Machine-learning estimates, not calculations

Within ML-predicted r²SCAN+rVV10, YNiBi (110) [F$\bar{4}$3m]/CuScS$_2$ (11$\bar{2}$0) [P3m1] is found to have a work of separation of 1.56 J/m².
P-421m BaTe3(101) on Fddd RuAl2(001) was studied in ML-predicted r²SCAN+rVV10, where its work of separation equals 1.35 J/m².